Estimates, from a fitted model

Each compound, then its ML-estimated Hill shear modulus [GPa]
H4LaN3 (space group P63/mmc) = 26
Cr₃O = 90
GdAl₂.₉₁Ge₀.₀₉ = 52
NaLiGaH5 = 15
InB (space group R-3m) = 46
Zr₀.₆₂Nb₀.₃₈N = 160
NdGa₄Ni (space group #63) = 48
CrH2 = 71
Y2Se3 = 26
Br2AlSr0.8N0.2 = 13
Ru₀.₁₅Os₀.₈₅ (space group #194) = 270
Na₂Er₂Nb₃PO₁₄ = 53
Ba₀.₉₂Ni₄Sb₂.₀₂Sn₉.₉₈ = 40
Cu2Si0.01Ge0.99Se3 = 25
Al0.8Co1.896Fe4.424W0.88 = 80
AgRe₀.₄Tc₀.₆O₄ = 12